Estimated by a model fitted to DFT

Formula & Case & Functional & Pair binding energy for neutral defects (energy cost of separating the pair) [eV] \\
\hline
ferroelectric orthorhombic HfO$_2$ & sodium-hafnium pair (Na$_{\mathrm{i}}$–Hf$_{\mathrm{O}}$) & surrogate hybrid DFT (HSE06) & 1.45 \\